A fitted model's guesses for real and hypothetical materials (not calculations).

Q: What does ML-r2SCAN+rVV10 give for Ga₂BiAs in P-4m2, tetragonal (remark: without LO-TO splitting)?
A: The highest-frequency Γ mode without LO–TO splitting is 227 cm-1.

Q: What does ML-r2SCANh give for Zn₂H₅Br in Pmma, orthorhombic?
A: The formation energy is -0.18 eV atom⁻¹.

Task: estimate the ML-r2SCAN+rVV10 result for Cd₂AuInTe₄ in I-42m, tetragonal.
Answer: CBM effective mass 0.057 m₀

Q: What does ML-r2SCAN+U give for Sr3NiNb2O9 in P-3m1?
A: The CBM effective mass is 1.17 m₀.